These calculated values have been blurred a little, so none is exact

C on N's site next to a vacancy of N in BN (F-43m) was studied in approximate DFT-HSE06 (remark: C_N–v_N can rearrange into a lower defect; v_N can rearrange into a lower defect), where its binding energy (positive if they attract) (C_N(-1) + v_N(+1) → C_N–v_N(0)) equals 1.29 eV.
The H_i–Ti_Al complex in α-Al2O3 (R-3c, No. 167) was studied in approximate DFT-HSE06, where its binding energy (positive if they attract) (Fermi level at the valence band's top) equals -0.51 eV.
Within approximate DFT-HSE06, the F_O–As_Si complex in alpha-quartz SiO2 (P3221, No. 154) is found to have a binding energy (positive if they attract) (As_Si(+1) + F_O(+1) → As_Si–F_O(+2)) of -1.19 eV.
Within approximate DFT-HSE06, Ga on As's site next to a vacancy of As in zinc-blende GaAs (F-43m) (remark: Ga_As–v_As can rearrange into a lower defect; v_As can rearrange into a lower defect) is found to have a binding energy (positive if they attract) (between neutral defects) of 1.27 eV.
Within approximate DFT-HSE06, the v_W–C_S complex in 2H-WS2 is found to have a binding energy (positive if they attract) (C_S(0) + v_W(0) → C_S–v_W(0)) of 2.18 eV.
Within approximate DFT-HSE06, the v_Ti–Nb_Ti complex in anatase TiO2 (I41/amd, No. 141) (remark: the host may rearrange around Nb_Ti–v_Ti(+2); the host may rearrange around v_Ti(0)) is found to have a binding energy (positive if they attract) (Nb_Ti(+1) + v_Ti(0) + h⁺ → Nb_Ti–v_Ti(+2)) of 0.55 eV.
Within approximate DFT-HSE06, the Zr_Hf–Zr_Hf complex in monoclinic HfO2 (P21/c, No. 14) is found to have a binding energy (positive if they attract) (between neutral defects) of 0.01 eV.
Within approximate DFT-HSE06, Cl on O's site next to Zn on Cu's site in Cu2O (Pn-3m) is found to have a binding energy (positive if they attract) (Cl_O(+1) + Zn_Cu(0) → Cl_O–Zn_Cu(+1)) of 0.61 eV.
Within approximate DFT-HSE06, the O_N–C_N complex in Si2N2O (Cmc21, No. 36) is found to have a binding energy (positive if they attract) (C_N(0) + O_N(+1) → C_N–O_N(+1)) of 0.14 eV.
Within approximate DFT-HSE06, the Sn_Si–B_Si complex in Si is found to have a binding energy (positive if they attract) (between neutral defects) of 0.36 eV.
Within approximate DFT-HSE06, the Na_Ca–Na_Ca complex in cubic CaF2 is found to have a binding energy (positive if they attract) (Na_Ca(0) + Na_Ca(+1) → Na_Ca–Na_Ca(+1)) of 0.13 eV.
The F_O–F_O complex in alpha-quartz GeO2 (P3121, No. 152) was studied in approximate DFT-HSE06, where its binding energy (positive if they attract) (F_O(-1) + F_O(+1) → F_O–F_O(0)) equals 1.59 eV.
The v_O–Ag_Zn complex in ZnO was studied in approximate DFT-HSE06, where its binding energy (positive if they attract) (Ag_Zn(0) + v_O(+2) → Ag_Zn–v_O(+2)) equals 0.77 eV.
Within approximate DFT-HSE06, the H_i–v_C complex in 3C-SiC (F-43m, No. 216) is found to have a binding energy (positive if they attract) (Fermi level at the conduction band's bottom) of 1.93 eV.
Within approximate DFT-HSE06, the O_i–H_i complex in ZrHfO4 (Pc, No. 7) (atomically ordered alloy) is found to have a binding energy (positive if they attract) (Fermi level at the conduction band's bottom) of 0.23 eV.
The H_i–v_O complex in hexagonal La2O3 was studied in approximate DFT-HSE06 (remark: the atom fills the vacancy), where its binding energy (positive if they attract) (v_O(+2) + H_i(-1) → v_O–H_i(+1)) equals 1.63 eV.
The Mg_Al–B_Al complex in AlN was studied in approximate DFT-HSE06, where its binding energy (positive if they attract) (Fermi level at the conduction band's bottom) equals 0.23 eV.
The N_O–B_Mg complex in MgO was studied in approximate DFT-HSE06, where its binding energy (positive if they attract) (B_Mg(-1) + N_O(-1) → B_Mg–N_O(-2)) equals 1.66 eV.
The F_N–Al_Ga complex in GaN was studied in approximate DFT-HSE06, where its binding energy (positive if they attract) (between neutral defects) equals -0.29 eV.
A vacancy of Sn next to interstitial H in rutile SnO2 (P42/mnm) was studied in approximate DFT-HSE06 (remark: the host may rearrange around v_Sn–H_i(0); v_Sn–H_i can rearrange into a lower defect; v_Sn(0) can rearrange into a lower defect; the host may rearrange around v_Sn(0); v_Sn can rearrange into a lower defect), where its binding energy (positive if they attract) (between neutral defects) equals 2.97 eV.
Within approximate DFT-HSE06, the Te_P–Te_P complex in GaP is found to have a binding energy (positive if they attract) (Te_P(+1) + Te_P(+1) → Te_P–Te_P(+2)) of -0.72 eV.
The N_O–Ge_Zr complex in monoclinic ZrO2 was studied in approximate DFT-HSE06 (remark: Ge_Zr–N_O(+5) has rearranged away from the named sites), where its binding energy (positive if they attract) (Ge_Zr(0) + N_O(+5) → Ge_Zr–N_O(+5)) equals 1.6 eV.
N on Te's site next to a vacancy of Zn in ZnTe (F-43m) was studied in approximate DFT-HSE06 (remark: N_Te–v_Zn can rearrange into a lower defect), where its binding energy (positive if they attract) (N_Te(-1) + v_Zn(-2) → N_Te–v_Zn(-3)) equals -1.22 eV.
Within approximate DFT-HSE06, Zn on In's site next to a vacancy of P in zinc-blende InP (F-43m) is found to have a binding energy (positive if they attract) (Zn_In(-1) + v_P(+1) → Zn_In–v_P(0)) of 0.05 eV.
Within approximate DFT-HSE06, Sn on Ge's site next to interstitial H in zinc-blende SiGe (F-43m) (an ordered alloy) (remark: Sn_Ge–H_i(+1) can rearrange into a lower defect; Sn_Ge(0) can rearrange into a lower defect) is found to have a binding energy (positive if they attract) (Sn_Ge(0) + H_i(+1) → Sn_Ge–H_i(+1)) of -0.01 eV.
The Li_i–Li_Ga complex in beta-Ga2O3 was studied in approximate DFT-HSE06 (remark: the host may rearrange around Li_Ga–Li_i(+2)), where its binding energy (positive if they attract) (Li_Ga(+1) + Li_i(+1) → Li_Ga–Li_i(+2)) equals 0.43 eV.
Within approximate DFT-HSE06, the W_Mo–C_S complex in molybdenite (MoS2) (P63/mmc, No. 194) is found to have a binding energy (positive if they attract) (C_S(0) + W_Mo(0) → C_S–W_Mo(0)) of -0.29 eV.